Surrogate-model predictions

wurtzite GaN, Al substituting for Ga next to a La atom occupying a Ga site / ML-HSE06 / stabilization energy of the pair in Al_Ga(0) + La_Ga(0) → Al_Ga–La_Ga(0): 0.07 eV